Machine-learning estimates for known or invented materials (not first-principles results):

Task: estimate the ML-r2SCAN result for Al$_2$TaN$_2$ (aluminum tantalum nitride) in C2/m, no. 12.
Answer: D(E$_F$) 0.19 per eV per atom